These calculated values have been blurred a little, so none is exact

Formula, System, Theory, Binding energy when E_F lies at the valence band's top [eV]
wurtzite ZnO, In_Zn-V_Zn complex, approximate HSE06, 0.59